Surrogate-model predictions

According to ML-HSE06, an interstitial Li atom paired with an interstitial H atom in ordered Hf0.5Zr0.5O2 (Pc) (ordered alloy phase) has a binding energy of the complex (H_{i}′ + Li_{i}^{•} -> (H_{i}-Li_{i})^{×}, energy released on pairing) of 0.4 eV. At the ML-predicted HSE06 level, Y on the Ge site paired with Ga on the Ge site in hexagonal GeO2 shows a binding energy of the complex (Ga_{Ge}′ + Y_{Ge}^{×} -> (Ga_{Ge}-Y_{Ge})′, energy released on pairing) of 0.68 eV.